Machine-learning estimates, not calculations

| Crystal | Case | Method | Binding energy of the pair in charge state +2 [eV] |
|---|---|---|---|
| crystalline InGaZnO4, with Ga and Zn ordered in rows | vacancy left by a missing Ga atom directly beside a single Ti atom replacing In | estimated HSE06 | 0.27 |